As2S3 (space group P-1), As-site Te, growth conditions most conducive to defect formation by ML-r2SCAN+rVV10 with HSE06 band edges (remark: further charges may be stable) => formation energy with Fermi level at valence band top (charge -1) 2.6 eV
Ca2LaNbO6 (space group R3), interstitial H, in the growth that favours it most by ML-r2SCAN with HSE06 band edges (remark: further charges may be stable) => formation energy with Fermi level at valence band top (charge -1) 5.6 eV
LiMg2CoFeS5 (space group P3m1), Li-site La, growth conditions most conducive to defect formation by ML-r2SCAN+rVV10 with HSE06 band edges (remark: further charges may be stable) => formation energy with Fermi level at valence band top (charge -1) 5.1 eV
Ag2ZnSiSe3S (space group Cm), Se vacancy, growth conditions most conducive to defect formation by ML-r2SCAN+rVV10 with HSE06 band edges (remark: further charges may be stable) => formation energy with Fermi level at valence band top (charge -1) 2.9 eV
GdTiTaO6 (space group P312), F on O's site, in the growth that favours it most by ML-r2SCAN with HSE06 band edges (remark: further charges may be stable) => formation energy with Fermi level at valence band top (charge -1) 5.5 eV
CaMg2As2 (space group P-3m1), As-site O, growth conditions most conducive to defect formation by ML-r2SCAN with HSE06 band edges (remark: further charges may be stable) => formation energy with Fermi level at valence band top (charge -1) 4.2 eV
ZrMo2O8 (space group C2/m), O-site P, growth conditions most conducive to defect formation by ML-r2SCAN+rVV10 with HSE06 band edges (remark: further charges may be stable) => formation energy with Fermi level at valence band top (charge -1) 8.2 eV
BiScS3 (space group P21/m), Bi-site C, growth conditions most conducive to defect formation by ML-r2SCAN+rVV10 with HSE06 band edges (remark: further charges may be stable) => formation energy with Fermi level at valence band top (charge -1) 3.3 eV
Ag3InAl2Se6 (space group C2), In-on-Al antisite defect, growth conditions most conducive to defect formation by ML-r2SCAN with HSE06 band edges (remark: further charges may be stable) => formation energy with Fermi level at valence band top (charge -1) 2.5 eV
Rb2Ag4S3 (space group C2/m), H in an interstitial position, growth conditions most conducive to defect formation by ML-r2SCAN with HSE06 band edges (remark: further charges may be stable) => formation energy with Fermi level at valence band top (charge -1) 2.5 eV
SrBe2N2 (space group I4/mcm), H in an interstitial position, growth conditions most conducive to defect formation by ML-r2SCAN with HSE06 band edges (remark: further charges may be stable) => formation energy with Fermi level at valence band top (charge -1) 4.0 eV
CdBeSe2 (space group Pmn21), H in an interstitial position, growth conditions most conducive to defect formation by ML-r2SCAN+rVV10 with HSE06 band edges (remark: further charges may be stable) => formation energy with Fermi level at valence band top (charge -1) 3.2 eV